{"compound": "monoclinic Mg2Pd6AuP", "space_group": "C2/m", "method": "ML-r²SCAN", "E_form (SOC) [eV atom⁻¹]": -0.5}